Machine-learning estimates, not calculations

We ran ML-estimated r2SCAN+rVV10 on the Fm-3m Pb(100)/P63/mcm Nb5N6(10-12) interface and found that its ideal work of separation (W_sep) is 1.1 J/m². When the Fdd2 Au2O3(100)/Pmn21 Cu3PSe4(010) interface is calculated with ML-estimated r2SCAN+rVV10, the ideal work of separation (W_sep) is 1.6 J/m². When P42/n Nb3Si(100) on Pm-3m FeNi3(100) is calculated with ML-estimated r2SCAN+rVV10, the ideal work of separation (W_sep) is 4.6 J/m². We ran ML-estimated r2SCAN+rVV10 on the Pm-3m FeRh(110)/P63/mmc MoSe2(0001) interface (remark: this method failed a lab check: work of separation) and found that its ideal work of separation (W_sep) is 1 J/m². When the P-62m SrAs(10-10)/R-3m RbDyO2(0001) interface is calculated with ML-estimated r2SCAN+rVV10, the ideal work of separation (W_sep) is 0.3 J/m². We ran ML-estimated r2SCAN+rVV10 on the Im-3m V(110)/R-3m RbSmS2(10-14) interface (remark: this method failed a lab check: work of separation) and found that its ideal work of separation (W_sep) is 2 J/m². When Fd-3m NdMg2(100) on Cmcm LaRh(001) is calculated with ML-estimated r2SCAN+rVV10, the ideal work of separation (W_sep) is 1.9 J/m². We ran ML-estimated r2SCAN+rVV10 on I4/mmm Gd2BiO2(101) on C2/m CoGe(001) and found that its ideal work of separation (W_sep) is 2 J/m². When P-3m1 ThCu2P2(0001) on R-3m Bi2Te3(0001) is calculated with ML-estimated r2SCAN+rVV10, the ideal work of separation (W_sep) is 0.6 J/m². We ran ML-estimated r2SCAN+rVV10 on MoSi-terminated Mo3Si(001) with a Ce(111) overlayer (remark: this method has passed no lab check, and failed one on pairs that react) and found that its separation work is 3.2 J/m². When the Pnma TiB(001)/P-3m1 Sb2Te(0001) interface is calculated with ML-estimated r2SCAN+rVV10, the ideal work of separation (W_sep) is 2 J/m². When the I4/mcm Ta2B(211)/Cmc21 MoP2(021) interface is calculated with ML-estimated r2SCAN+rVV10, the ideal work of separation (W_sep) is 3.7 J/m². When the Pnma ZrGe(110)/I4/mmm Pt2Si(112) interface is calculated with ML-estimated r2SCAN+rVV10, the ideal work of separation (W_sep) is 3.1 J/m². We ran ML-estimated r2SCAN+rVV10 on the R-3m Sr3V2O8(01-12)/P63/mmc GaS(0001) interface and found that its ideal work of separation (W_sep) is 0.3 J/m². We ran ML-estimated r2SCAN+rVV10 on the I-4 ZnGa2Te4(100)/P21/c TlAsS2(001) interface and found that its ideal work of separation (W_sep) is 0.3 J/m². When the Pm-3m ScPd3(111)/Fd-3m LaPt2(111) interface is calculated with ML-estimated r2SCAN+rVV10, the ideal work of separation (W_sep) is 3.3 J/m². When the P63mc MoN(11-20)/Fm-3m Al(111) interface is calculated with ML-estimated r2SCAN+rVV10, the ideal work of separation (W_sep) is 3.3 J/m². We ran ML-estimated r2SCAN+rVV10 on the P42/mnm ZnSb2O6(100)/F-43m CdTe(100) interface and found that its ideal work of separation (W_sep) is 0.6 J/m². We ran ML-estimated r2SCAN+rVV10 on the Pm-3m FeRh(100)/P42/mnm SnO2(110) interface (remark: this method failed a lab check: work of separation) and found that its ideal work of separation (W_sep) is 2.8 J/m². We ran ML-estimated r2SCAN+rVV10 on the Fd-3m LiZn(111)/Fm-3m LaMg3(110) interface and found that its ideal work of separation (W_sep) is 1.3 J/m². We ran ML-estimated r2SCAN+rVV10 on Pbcn FeAl3Si2(001) on I4/mmm Y2BiO2(001) and found that its ideal work of separation (W_sep) is 2.4 J/m². We ran ML-estimated r2SCAN+rVV10 on the P42/mnm IrO2(110)/P4/nmm PrOI(001) interface (remark: this method failed a lab check: work of separation) and found that its ideal work of separation (W_sep) is 0.5 J/m². When the Fm-3m PtSn2(110)/F-43m BP(110) interface is calculated with ML-estimated r2SCAN+rVV10 (remark: this method failed a lab check: work of separation), the ideal work of separation (W_sep) is 1.8 J/m². When the Im-3m K(110)/P42/mnm IrO2(110) interface is calculated with ML-estimated r2SCAN+rVV10, the ideal work of separation (W_sep) is 1.8 J/m². We ran ML-estimated r2SCAN+rVV10 on R-3m PtCoO2(0001) on Pca21 ZrO2(100) (remark: this method failed a lab check: work of separation) and found that its ideal work of separation (W_sep) is 2.8 J/m². When tetragonal zirconia-type ZrO2(101) with a Pt(111) overlayer is calculated with ML-estimated r2SCAN+rVV10 (remark: this method failed a lab check: a work of adhesion's change between two substrates), the separation work is 1.3 J/m². We ran ML-estimated r2SCAN+rVV10 on Pnma TiB(001) on Pm-3m LaMg(110) and found that its ideal work of separation (W_sep) is 2.7 J/m². We ran ML-estimated r2SCAN+rVV10 on W2B(101) with a Ce(001) overlayer (remark: this method has passed no lab check, and failed one on pairs that react) and found that its separation work is 3.9 J/m². When the Pnma SrHfO3(010)/I-4 InPS4(100) interface is calculated with ML-estimated r2SCAN+rVV10, the ideal work of separation (W_sep) is 0.4 J/m². We ran ML-estimated r2SCAN+rVV10 on the Fm-3m DyH2(110)/P-31m Ta2N(10-10) interface and found that its ideal work of separation (W_sep) is 2.5 J/m². We ran ML-estimated r2SCAN+rVV10 on Fm-3m NbN(100) on I4/mcm Ta2Si(211) and found that its ideal work of separation (W_sep) is 2.8 J/m². When I4/mcm Mo5Si3(110) on P63/mmc Zn(0001) is calculated with ML-estimated r2SCAN+rVV10, the ideal work of separation (W_sep) is 2.8 J/m².